Rough figures, taken from calculations and perturbed at random.

Q: What is the approximate HSE06 hybrid DFT E$_{bind}$ (C$_{\mathrm{Si}}$ (q = 0) + Zr$_{\mathrm{Si}}$ (q = 0) ⇌ (C$_{\mathrm{Si}}$–Zr$_{\mathrm{Si}}$) (q = 0), positive = bound) for a complex of substitutional carbon on the silicon site and substitutional zirconium on the silicon site (CSi–ZrSi) in α-quartz SiO$_2$ (P3$_2$21)? A: 0.7 eV.
The E$_{bind}$ (neutral defects, positive = bound) for a complex of substitutional indium on the zinc site and substitutional magnesium on the zinc site (InZn–MgZn) in B4 ZnO, according to approximate HSE06 hybrid DFT, is about -0.39 eV.
This section concerns the In$_{0.25}$Al$_{0.75}$As$_{0.375}$P$_{0.625}$–GaAs heterointerface, pseudomorphic on GaAs(001), whose CBO (GaAs relative to In$_{0.25}$Al$_{0.75}$As$_{0.375}$P$_{0.625}$) in approximate HSE06 + SOC is about -0.04 eV.
The CBO (AgTaO$_3$ relative to NaNbO$_3$) for the NaNbO$_3$–AgTaO$_3$ heterointerface, pseudomorphic on LaAl$_{0.5}$Sc$_{0.5}$O$_3$(001) (remark: this method failed a lab check: barrier for electrons), according to approximate dielectric-dependent hybrid + SOC, is 0.5 eV.
Next is P migration by the vacancy mechanism in BN (P63/mmc, hexagonal, on N's site, paired with a vacancy of N, charge +1), where approximate r2SCAN meta-GGA puts the migration barrier in the (0 0 1) plane at about 5.05 eV.
Based on approximate r2SCAN meta-GGA, the energy at the top of the highest solute-atom jump for C migration by the vacancy mechanism in Y2O3 (Ia-3, bixbyite, on O's site, paired with a vacancy of O, charge 0) is estimated at 3.26 eV.
The approximate r2SCAN+rVV10 with HSE06 band edges value of the electron injection barrier for Ir(111)/CaMoO$_4$(001) is about 0.7 eV.
Here the unrelaxed work of separation W$_{sep}$ for ML ZrS$_2$ supported on Ta(111) (remark: the sheet didn't stay whole) is given by approximate r2SCAN+rVV10 as about 3.1 J m-2.
Within approximate r2SCAN+rVV10 with HSE06 band edges, the CBO (ZrOS relative to LaOS) for P213 ZrOS(100) on Cmce LaOS(201) comes to about -0.7 eV.
Method: approximate r2SCAN meta-GGA; property: lowest energy found relative to the nearest-neighbour configuration for defects 4.37 Å apart in charge state +1; structure: a complex of substitutional gallium on the aluminum site and substitutional hafnium on the aluminum site (GaAl–HfAl) in 2H-AlN; value: -0.03 eV.
This section concerns a complex of substitutional selenium on the arsenic site and substitutional silicon on the gallium site (SeAs–SiGa) in zinc-blende GaAs, whose E$_{bind}$ (neutral defects, positive = bound) in approximate HSE06 hybrid DFT is about -1.04 eV.
For a complex of substitutional sulfur on the oxygen site and substitutional tantalum on the hafnium site (SO–TaHf) in monoclinic HfO$_2$ (P2$_1$/c) (remark: the host may rearrange around S_O–Ta_Hf(+7); S_O–Ta_Hf(+7) may not be converged; the host may rearrange around S_O(+6); S_O(+6) may not be converged; a level of S_O–Ta_Hf may be missing), the approximate HSE06 hybrid DFT E$_{bind}$ (S$_{\mathrm{O}}$ (q = +6) + Ta$_{\mathrm{Hf}}$ (q = +1) ⇌ (S$_{\mathrm{O}}$–Ta$_{\mathrm{Hf}}$) (q = +7), positive = bound) is -1.39 eV.
Within the approximate r2SCAN meta-GGA approximation, the mean segregation energy ΔE$_{seg}$ per point defect for a Σ9(114) grain boundary in Cu with C at interstitial site 1 takes the value -0.51 eV.
The 3D migration barrier that approximate HSE06 hybrid DFT assigns to H migration by the interstitial mechanism in BAs (F-43m, zinc-blende, charge +1) is 1.1 eV.
